README: all listed values are machine-learned estimates of what the stated method would give and should not be cited as calculations or measurements. Some random noise has been added.

The surrogate r2SCAN meta-GGA work of separation (relaxed, with the impurity staying on whichever surface gives the lower energy) for TiN(001)/Pd2Si(11-21) with B at an areal density of 11.3 nm^-2 between film and substrate (remark: not checked against measurements) is 1.56 J/m².
At the surrogate r2SCAN meta-GGA level, the relaxed work of adhesion for an overlayer of Al(001) on VN(001) with a sheet density of 9.3e14 O atoms per cm² at the buried interface (remark: not checked against measurements) is about 0.67 J/m².
Surrogate HSE06 hybrid DFT puts the vacancy-dopant cluster binding energy (amount by which the neutral cluster lies below all its isolated neutral parts) for a vacancy with one Bi and three In on neighbouring lattice sites in diamond cubic silicon at about 6.2 eV.
The predicted relaxed film-substrate work of separation for Ir(111)/Ni2B(101) with F impurities at 8.4e14 cm⁻² between film and substrate (remark: this method has passed no lab check, and failed one on pairs that react), using surrogate r²SCAN+rVV10, is 1.21 J/m².
In surrogate r2SCAN meta-GGA, the interfacial segregation energy associated with the Nb3Ge/Si(111) interface with the F interstitial (remark: an idealized interface) is about -2.09 eV.
With surrogate HSE06 hybrid DFT, the binding energy of the complex (neutral defects, energy released on pairing) for a vacancy of Ge next to As on Ge's site in zinc-blende SiGe (F-43m, an ordered alloy) is about 1.6 eV.
The surrogate r2SCAN meta-GGA data give the relaxed work of separation (cost per unit area of detaching the film, with the impurity on the more favourable face) for the interface between Bi(0001) and rutile-structured SiO2(110) containing F at 13.5 atoms per nm² (remark: not checked against measurements) as 1.17 J/m².
We report the surrogate HSE06 hybrid DFT binding energy (positive if they attract) (between neutral defects) for vanadium on Ge's site next to interstitial F in zinc-blende SiGe (F-43m, an ordered alloy) as 2.4 eV.
The surrogate HSE06 hybrid DFT result for the binding energy (positive if they attract) (between neutral defects) of Nb on Si's site next to interstitial Ta in zinc-blende SiGe (F-43m, an ordered alloy) is 1.76 eV.
For NiAl(110) deposited over an amount of S equivalent to 0.19 ML on YF3(010) (remark: not checked against measurements), the surrogate r2SCAN meta-GGA relaxed separation work (lower of the values for leaving the impurity on the film or on the substrate) is about 0.0 J/m².
The entry for a substitutional sodium atom neighboring a substitutional titanium atom in diamond cubic Si records the surrogate HSE06 hybrid DFT binding energy (neutral defects, positive if bound) as about 2.3 eV.
With the surrogate r2SCAN meta-GGA functional, the best-site segregation energy for B at an interstitial site at an interface site in the ZrVSi/Si(110) stack (remark: an idealized interface) works out to about -3.3 eV.
For a W-site vacancy complexed with an As atom occupying a W lattice site in 2H-tungsten(IV) selenide (P6_3/mmc), the complex binding energy (positive = bound) for neutral defects at the surrogate HSE06 hybrid DFT level of theory is 0.3 eV.
We consider the interface between Mg(0001) and V-terminated V3Si(001) containing O at 0.92 monolayer coverage (remark: not checked against measurements), for which the surrogate r2SCAN meta-GGA work of separation (relaxed separated slabs minus the joined interface, per unit area, with the impurity on its preferred side) is 1.2 J/m².
The surrogate HSE06 hybrid DFT functional places the complex binding energy (sum of the two neutral formation energies minus that of the neutral pair) for Na on the Mo sublattice adjacent to Mg occupying one Mo site in single-layer MoSe2 at 0.6 eV.
The surrogate r²SCAN+rVV10 data give the work of separation (relaxed separated slabs minus the joined interface, per unit area, with the impurity on its preferred side) for an overlayer of V(110) on PbF2(111) with 5.5e14 atoms/cm² of Cl at the buried interface (remark: this method failed a lab check: a work of adhesion's change between two substrates) as 0.99 J/m².
For the Al3Sc(111)/4H-structured SiC(11-20) junction incorporating B at 4.7 atoms per nm² (remark: this method failed its lab check), the surrogate r²SCAN+rVV10 relaxed work of separation (cost per unit area of detaching the film, with the impurity on the more favourable face) is 2.8 J/m².
